# Values estimated by a neural network for real and hypothetical materials (not first-principles results)

When Fe<sub>0.67</sub>Ti<sub>0.1</sub>P<sub>0.23</sub> metallic glass is calculated with ML-r2SCAN meta-GGA (remark: a learned potential made the glass; the modulus is about 15% above a fully relaxed glass's), the tensile modulus is 148 GPa.
When a-Ge<sub>0.14</sub>As<sub>0.26</sub>Te<sub>0.37</sub>Se<sub>0.23</sub> is calculated with ML-r2SCAN+rVV10 (remark: a learned potential made the glass), the tensile modulus is 18.3 GPa.
When amorphous La63Co30Y7 oxide is calculated with ML-r2SCAN+rVV10 (remark: a learned potential made the glass), the tensile modulus is 81 GPa.
We ran ML-r2SCAN+rVV10 on a-La<sub>0.82</sub>Te<sub>0.18</sub>O<sub>1.59</sub> (remark: a learned potential made the glass) and found that its tensile modulus is 68 GPa.
When amorphous molybdenum-niobium-iron-silicon (14 at.% Mo, 6 at.% Nb, 3 at.% Fe and 77 at.% Si) is calculated with ML-r2SCAN meta-GGA (remark: a learned potential made the glass; the modulus is about 15% above a fully relaxed glass's), the tensile modulus is 135 GPa.
When amorphous Ti40Lu30Ta30 oxide is calculated with ML-r2SCAN+rVV10 (remark: a learned potential made the glass), the tensile modulus is 109 GPa.
We ran ML-r2SCAN+rVV10 on a-Al<sub>0.55</sub>Ca<sub>0.45</sub>O<sub>1.275</sub> (remark: a learned potential made the glass) and found that its tensile modulus is 95 GPa.
When amorphous Ta90Li10 oxide is calculated with ML-r2SCAN+rVV10 (remark: a learned potential made the glass), the tensile modulus is 91 GPa.
We ran ML-r2SCAN+rVV10 on a-In<sub>0.57</sub>Ge<sub>0.22</sub>Ti<sub>0.21</sub>O<sub>1.715</sub> (remark: a learned potential made the glass) and found that its tensile modulus is 102 GPa.
We ran ML-r2SCAN+rVV10 on a-Sb<sub>0.42</sub>Se<sub>0.31</sub>S<sub>0.27</sub> (remark: a learned potential made the glass) and found that its tensile modulus is 19.5 GPa.
We ran ML-r2SCAN meta-GGA on La<sub>0.68</sub>B<sub>0.32</sub> metallic glass (remark: a learned potential made the glass; the modulus is about 15% above a fully relaxed glass's) and found that its tensile modulus is 33.0 GPa.
We ran ML-r2SCAN+rVV10 on a-Ta<sub>0.74</sub>Sc<sub>0.26</sub>O<sub>2.24</sub> (remark: a learned potential made the glass) and found that its tensile modulus is 101 GPa.